Estimated by a model fitted to DFT

{"formula": "β-TeO3(01-12)/triclinic HfZrO4(001) [baddeleyite (001)]", "xc": "ML-predicted r²SCAN+rVV10", "work per unit area to separate the interface into two free surfaces [J/m²]": 3.16}
{"formula": "cubic BaF2(111)/orthorhombic AgCuS(001)", "xc": "ML-predicted r²SCAN+rVV10", "work per unit area to separate the interface into two free surfaces [J/m²]": 0.56}
{"formula": "cubic TiN(100)/orthorhombic SiSe2(010)", "xc": "ML-predicted r²SCAN+rVV10", "remark": "this method failed a lab check: work of separation", "work per unit area to separate the interface into two free surfaces [J/m²]": 0.49}
{"formula": "orthorhombic YCuS2(100)/cubic RbAu(100)", "xc": "ML-predicted r²SCAN+rVV10", "work per unit area to separate the interface into two free surfaces [J/m²]": 0.95}